Estimates, from a fitted model

# ML-estimated work function φ [eV]; ML-estimated shear modulus [gigapascals]; ML-estimated Debye characteristic temperature [K]; ML-estimated energy of formation [eV/atom]
K2Co12As7, 3.17 52 325 -0.27
AlAs2Sn, 4.76 31.9 277 -0.31
EuMn2P1.2Sb0.8, 3.53 35.3 264 -0.8
B6H15I2PTe (P21/c), 4.83 5.8 200 -0.17
CuBi(SnS3)2, 5.13 22.3 240 -0.46
Ru6Si, 4.93 129 436 -0.14
Na2I6S, 4.94 6.1 119 -0.54
Bi0.4La0.6Te1.6, 4.92 23.8 183 -1.1
C2Cs2Te, 3.18 7.9 128 -0.30
La0.65Ca0.35B6, 2.68 137 832 -0.47
ZnHg3Se4, 5.15 17.6 167 -0.36
HoZnNi2Pt2, 4.32 64 286 -0.64
Dy5Ga4, 3.39 37.4 250 -0.66
I6Rb2Se, 5.13 5.8 109 -0.72
Lu3Ga12Pd2As4, 4.26 35.6 247 -0.57
PbBi1.3Sb0.7Te4 (R-3m), 5.10 20.1 159 -0.22